At the ML-DFT-r2SCAN level, Nb6Zn7InPd3Au3 (space group #123) shows an estimated E_gap of 0.00 eV.